Estimates for ideal, clean interfaces

Within ML-estimated r²SCAN+rVV10, KF (100) (Fm-3m) grown on Ba2ZnN2 (001) (I4/mmm) is found to have a work of separation W_sep of 0.4 J m⁻².
Within ML-estimated r²SCAN+rVV10, Ti3Al (10-10) (P63/mmc) grown on Cu (111) (Fm-3m) is found to have a work of separation W_sep of 3.62 J m⁻².
NbP (001) (I41md) grown on LaN (100) (Fm-3m) was studied in ML-estimated r²SCAN+rVV10 (remark: this method failed a lab check: work of separation), where its work of separation W_sep equals 2.26 J m⁻².
TbZn (110) (Pm-3m) grown on Ta5N6 (0001) (P63/mcm) was studied in ML-estimated r²SCAN+rVV10, where its work of separation W_sep equals 2.92 J m⁻².
Within ML-estimated r²SCAN+rVV10, Mg (0001) (P63/mmc) grown on ThTe (110) (Pm-3m) is found to have a work of separation W_sep of 1.15 J m⁻².
Nb5B6 (010) (Cmmm) grown on NbRu (110) (P4/mmm) was studied in ML-estimated r²SCAN+rVV10, where its work of separation W_sep equals 5.09 J m⁻².
CaCrO4 (101) (I41/amd) grown on SnS (100) (Pnma) was studied in ML-estimated r²SCAN+rVV10, where its work of separation W_sep equals 0.41 J m⁻².
P4/mbm V3B2(201) on Cmcm NbB(010) was studied in ML-estimated r²SCAN+rVV10, where its work of separation W_sep equals 4.89 J m⁻².